Estimates, from a fitted model

Columns: ML-estimated volume per atom V₀ [Å³]; ML-estimated Debye temperature θ_D [K]; ML-estimated modulus of elasticity [GPa]
AsPt: 17.02, 196, 97
CsLiGa2Se4 (P21/c): 28.1, 190, 32.9
LuFeS2 (lutetium iron sulfide): 19.04, 268, 101
KAgCS3: 22.9, 187, 21.6
Na2CuZr2F14 (sodium copper zirconium fluoride) (C2/m, monoclinic): 13.93, 309, 44.8
As5Hg3S10: 23.6, 166, 30.7
GaAs2I9: 41.4, 111, 15.4
Rb7Nd6Te2Br33: 35.0, 132, 18.7